Machine-learning estimates, not calculations

* TiB (001)/V3Sn (100) stack: ML-r2SCAN+rVV10 work per unit area to separate the interface into two free surfaces 4.43 J/m2
* TmTl (110)/LaGa2 (10-11) stack: ML-r2SCAN+rVV10 work per unit area to separate the interface into two free surfaces 1.84 J/m2
* Ba(110) on C-ended Ti3AlC(001) (antiperovskite structure): ML-r2SCAN+rVV10 (remark: this method has passed no lab check, and failed one on pairs that react) reversible work per unit area to separate the interface into two free surfaces 1.45 J/m2
* R-3 CaSnO3(10-14) on P213 ZrOS(110): ML-r2SCAN+rVV10 work per unit area to separate the interface into two free surfaces 1.97 J/m2
* ThTe (111)/Sc2Si2O7 (110) stack: ML-r2SCAN+rVV10 (remark: this method failed a lab check: work of separation) work per unit area to separate the interface into two free surfaces 1.51 J/m2
* ZnGa2O4 (110)/CaHBr (001) stack: ML-r2SCAN+rVV10 work per unit area to separate the interface into two free surfaces 0.32 J/m2
* Fm-3m ZrB12(111) on F-43m AgI(110): ML-r2SCAN+rVV10 (remark: this method failed a lab check: work of separation) work per unit area to separate the interface into two free surfaces 0.92 J/m2
* P63/mmc Zr(0001) on Pm-3m Ti3AlC(100): ML-r2SCAN+rVV10 work per unit area to separate the interface into two free surfaces 3.6 J/m2
* CoGa (110)/Ag2BaSnS4 (100) stack: ML-r2SCAN+rVV10 (remark: this method failed a lab check: work of separation) work per unit area to separate the interface into two free surfaces 1.23 J/m2
* Sr (0001)/YNbO4 (010) stack: ML-r2SCAN+rVV10 (remark: this method failed a lab check: work of separation) work per unit area to separate the interface into two free surfaces 0.85 J/m2
* NiTe2 (0001)/BaCu2S2 (100) stack: ML-r2SCAN+rVV10 (remark: this method failed a lab check: work of separation) work per unit area to separate the interface into two free surfaces 0.88 J/m2
* NiSb2 (010)/Li3Sb (110) stack: ML-r2SCAN+rVV10 (remark: this method failed a lab check: work of separation) work per unit area to separate the interface into two free surfaces 0.91 J/m2
* Nb3Pt (110)/TlCl (100) stack: ML-r2SCAN+rVV10 (remark: this method failed a lab check: work of separation) work per unit area to separate the interface into two free surfaces 1.44 J/m2
* P-3m1 TiS2(0001) on Fm-3m CaF2(111): ML-r2SCAN+rVV10 work per unit area to separate the interface into two free surfaces 0.24 J/m2
* ZrGe2 (021)/Y2BiO2 (101) stack: ML-r2SCAN+rVV10 work per unit area to separate the interface into two free surfaces 1.07 J/m2
* hexagonal La (0001)/Pt2Si (112) stack: ML-r2SCAN+rVV10 work per unit area to separate the interface into two free surfaces 3.77 J/m2
* Pm-3m TmAu(111) on Fm-3m BaF2(111): ML-r2SCAN+rVV10 (remark: this method failed a lab check: work of separation) work per unit area to separate the interface into two free surfaces 0.93 J/m2
* TaSi2 (10-10)/Mo3Ga (100) stack: ML-r2SCAN+rVV10 work per unit area to separate the interface into two free surfaces 5.05 J/m2
* Pm-3m LaZn(111) on Pm-3m Fe4N(111): ML-r2SCAN+rVV10 work per unit area to separate the interface into two free surfaces 2.98 J/m2
* Ru (0001)/Bi2Ru2O7 (111) stack: ML-r2SCAN+rVV10 work per unit area to separate the interface into two free surfaces 2.8 J/m2
* SrPd5 (10-10)/SrMoO4 (101) stack: ML-r2SCAN+rVV10 (remark: this method failed a lab check: work of separation) work per unit area to separate the interface into two free surfaces 0.85 J/m2
* FeNi3 (111)/Mo5Ge3 (110) stack: ML-r2SCAN+rVV10 work per unit area to separate the interface into two free surfaces 3.93 J/m2
* Pnnm PtGe2(110) on F-43m ScAuSn(100): ML-r2SCAN+rVV10 (remark: this method failed a lab check: work of separation) work per unit area to separate the interface into two free surfaces 1.77 J/m2
* BaGeO3 (001)/La4Ti3O12 (01-12) stack: ML-r2SCAN+rVV10 work per unit area to separate the interface into two free surfaces 1.15 J/m2
* P63/mcm Y5Ge3(0001) on Fd-3m YNi2(111): ML-r2SCAN+rVV10 work per unit area to separate the interface into two free surfaces 3.26 J/m2
* tetragonal YSi2 (101)/Sr3Ti2O7 (001) stack: ML-r2SCAN+rVV10 (remark: this method failed a lab check: work of separation) work per unit area to separate the interface into two free surfaces 1.33 J/m2
* Mo3Si (100)/Fe (111) stack: ML-r2SCAN+rVV10 work per unit area to separate the interface into two free surfaces 4.58 J/m2
* BaSb2O6 (10-12)/CaMoO4 (001) stack: ML-r2SCAN+rVV10 work per unit area to separate the interface into two free surfaces 1.03 J/m2
* Pm-3m CoGa(110) on Pbam Ca2SnO4(101): ML-r2SCAN+rVV10 (remark: this method failed a lab check: work of separation) work per unit area to separate the interface into two free surfaces 1.06 J/m2
* BaAgSb (0001)/Sr4As2O (101) stack: ML-r2SCAN+rVV10 work per unit area to separate the interface into two free surfaces 1.05 J/m2
* Li2O (111)/MgB9N (0001) stack: ML-r2SCAN+rVV10 work per unit area to separate the interface into two free surfaces 0.85 J/m2
* Pt2Ge (10-10)/Ru (10-10) stack: ML-r2SCAN+rVV10 work per unit area to separate the interface into two free surfaces 4.15 J/m2